an ML model of a dielectric-dependent hybrid + SOC gives the interface of La0.5Bi0.5Al0.75In0.25O3 with Sr0.5Ca0.5ZrO3 grown on K0.5Ag0.5SbO3(001) (remark: this method failed a lab check) a conduction band lineup (Sr0.5Ca0.5ZrO3 measured from La0.5Bi0.5Al0.75In0.25O3) of 0.98 eV.